SrAu3Al2 (P4/mmm); ML-r2SCAN; plasma energy ħω_p: 5.83 eV
C20H13I (R-3); ML-r²SCAN+rVV10; electron effective mass: 4.6 m_e
interface of In0.1875Al0.8125As0.375Sb0.625 with Hg0.6875Cd0.3125Se on a (001) GaSb substrate; ML-HSE06 with spin–orbit coupling (remark: this method failed a lab check); valence band offset ΔEv (positive if lower in Hg0.6875Cd0.3125Se): 0.41 eV
amorphous 82.2TiO2-8.1Al2O3-9.7HfO2 (mol%); ML-r2SCAN (remark: a learned potential made the glass); static dielectric constant: 25.5